rhombohedral CsAlW2O8 (cesium aluminum tungstate) in R-3m, rhombohedral
functional: ML-r2SCAN
m_e* (DOS): 9 m0

C6H8CoO4 in P2/c, at 300 K
functional: ML-r2SCAN
median mean free path of heat-carrying phonons: 12 nm